Predictions of a model fitted to DFT (not simulated directly).

| Compound | Space group | Case | Method | Result |
|---|---|---|---|---|
| MgAl2Te4 | I-4 | (110) surface | ML-RPBE | DFT (RPBE) adsorption energy for C* 4.20 eV |
| Al4Zn4GaFePd4 | Pm | (12-1) surface | ML-RPBE | RPBE adsorption energy of CO -1.07 eV |